Estimates from a network trained on simulations for possibly hypothetical materials (not simulated directly)

According to ML-r²SCAN+rVV10 with HSE06 band edges, O on Te's site in Na2CdTeS (Ima2) (in the growth that favours it most) (remark: further charges may be stable) has an energy of defect formation with the Fermi level at the gap centre of 1.45 eV.
At the ML-r2SCAN meta-GGA level, Mg3Au2Zn9 (Immm) shows a ΔEf of -0.16 eV/atom.
At the ML-r²SCAN+rVV10 level, K (110) in contact with AlF₃ (101̄0) (rhombohedral trifluoride structure) (remark: this method failed a lab check) shows a work of interfacial separation per unit area of 0.59 J/m².
At the ML-r²SCAN with HSE06's shift level, glassy ZrGeSb (atomic ratio Zr:Ge:Sb = 66:25:9) (remark: a learned potential made the glass; this method failed a lab check) shows an estimated Tauc optical gap of 2.70 eV.
At the ML-r2SCAN meta-GGA level, Mg₂PtSr₃ (112̄3) (R3̄m) shows a specific surface energy of 0.51 J/m².
According to ML-HSE06 hybrid DFT, Zn3TeS3 (P21/m) has an estimated energy band gap of 0.96 eV.
At the ML-r2SCAN meta-GGA level, Ba3LaRu2O9 (P63/mmc) shows a shear modulus of elasticity of 38.6 GPa.
According to ML-r²SCAN+rVV10, InRbS₂ (101̄4) (R3̄m) has an ionisation energy of 4.91 eV.
At the ML-r2SCAN meta-GGA level, Al₂Cu₄S₇SeY₂ (P1̄) shows a hole eff. mass of 1.52 m_e.
At the ML-DD-RSH-CAM level, Va_{S} in AlMgS₄Y (Imma) (remark: further charges may be stable) shows a (+1/0) thermodynamic transition level above the valence band edge of 2.39 eV.
According to ML-r²SCAN+rVV10 with HSE06 band edges, a Sr₂Sn (001)/LaLuO₃ (111) heterostructure has a valence band discontinuity ΔEv (positive if higher in Sr₂Sn) of 4.07 eV.
At the ML-r²SCAN and r²SCAN+rVV10 level, Ag₄₇S₂₄Tl (Pm) shows a static k value of 15.2.
According to ML-r2SCAN meta-GGA, C₁₃H₁₀FNO (P1̄) has a Tr(κL)/3 of the isotopically pure material at 300 K (BTE, r2SCAN functional) of 1.64 W/(m·K).
At the ML-r2SCAN meta-GGA level, the Pt_W + W_Pt antisite pair in PtW₂ (I4/mmm) (charge: 0) shows a formation energy of a pair of neighbouring anti-site defects of 1.65 eV.
At the ML-r2SCAN meta-GGA level, Va_{O}⁰ in B₃Ba₃BiO₉ (R3̄) (O-rich) shows a defect formation enthalpy ΔHf of 5.36 eV.
According to ML-r²SCAN with HSE06's shift, Hf–Si–Sr–O glass (29.1 at.% Hf, 3.4 at.% Si, 1.4 at.% Sr and 66.2 at.% O) (remark: a learned potential made the glass; this method failed a lab check) has an estimated Tauc optical gap of 5.59 eV.
According to ML-r²SCAN+rVV10 with HSE06 band edges, a SiC (110) [F4̄3m]/Pb₂O₃ (101̄) heterostructure has a valence band discontinuity ΔEv (positive if higher in SiC) of 0.28 eV.
According to ML-HSE06+SOC, the InGaAs (In fraction 0.5625)/InAlAs (In fraction 0.75) heterojunction grown on InAs(001) (remark: this method failed a lab check) has a conduction band discontinuity ΔEc (positive if higher in In₀.₇₅Al₀.₂₅As) of 0.26 eV.
At the ML-r2SCAN meta-GGA level, the Al₂O₃/crystalline TaYN₂ interface (remark: a learned potential made the glass) shows a work of separation with slabs frozen at the interface geometry of 1.73 J/m².
According to ML-DFT (PBEsol), Ti2SnC (P63/mmc) has a compression modulus of 147 GPa.
At the ML-r²SCAN, quasi-harmonic to first order level, Mn2AlGe2 (P63/mmc) shows an αV/3 at 300 K (r2SCAN) of 14.9 10⁻⁶/K.
At the ML-r²SCAN+rVV10 with HSE06 band edges level, C vacancy in C14H8S4 (Cc) (remark: further charges may be stable) shows a (0/-1) thermodynamic transition level above the valence band edge of 2.68 eV.
At the ML-HSE06 hybrid DFT level, F₄LuNa (C2/m) shows an ε∞ of 2.04.
According to ML-r²SCAN+rVV10, Fm-3m Cu(100) on I4/mmm Sr4As2O(001) (remark: this method failed a lab check) has an interface separation energy of 1.22 J/m².
According to ML-r²SCAN+U, MnO₄Zr (P1̄) has a compression modulus of 202 GPa.
According to an ML model of a learned potential, amorphous Ti59Al41 oxide has a density of 3.90 g/cc.
At the ML-r²SCAN+rVV10 with HSE06 band edges level, Tc (0001) on BeS (110) (remark: this method failed a lab check) shows an electron Schottky barrier of 1.31 eV.
At the ML-r²SCAN with hybrid band edges level, the Be₀.₇Sr₀.₃O/4H-SiC interface (remark: a learned potential made the glass; this method failed a lab check) shows a conduction-band offset ΔEc (Be₀.₇Sr₀.₃O₁ relative to 4H-SiC) of 0.84 eV.
At the ML-HSE06 hybrid DFT level, AsBeGaTe (R3m) shows an estimated energy band gap of 1.69 eV.
According to ML-r2SCAN meta-GGA, Hf₉N₁₁Ti₄ (P3̄m1) has a room-temperature resistivity of 50 uOhm cm.
At the ML-r²SCAN+rVV10 level, Nb–Hf–O glass (18.7 at.% Nb, 11.5 at.% Hf and 69.8 at.% O) (remark: a learned potential made the glass) shows a per-atom formation energy of -3.16 eV/atom.
At the ML-r²SCAN+rVV10 level, Fm-3m Al(100) on Fm-3m LaMg3(100) (remark: this method failed a lab check) shows an interface separation energy of 1.99 J/m².